Estimates, from a fitted model

# ML-estimated melting point [kelvin]; ML-estimated volume per atom [Å³]
TiAgSn2Se6 [P2/c]: 980, 24
AlOs3: 2414, 13.9
KCdI3: 640, 38
Al18Cr2Ag3: 1075, 16.3
Cs3NdF6: 1178, 24
Zn3Bi2S2: 1021, 24
VN6: 458, 13.6
ReCa2: 1348, 30
NaGaSe2: 1042, 24
GdPt2Sn2: 1712, 21
BiH3: 322, 16.3
LuNi: 1466, 18.7
CuSe6O13: 712, 14.2
YbInO3: 2345, 13.3
Rb3CdCuCl7: 750, 28
Na2Ge2Te5: 703, 32
LuCo3F12: 960, 13.4
Ba0.33Se0.67 [Pm-3m]: 1339, 33
bromine monofluoride: 250, 22
PrTeBr: 1410, 32
orthorhombic Ce2B5Au3 [Ibam]: 1985, 14.2
Rb3ErCl6: 1073, 34
Ta4NiS8: 1661, 17.5
SiSe4Sn2: 882, 27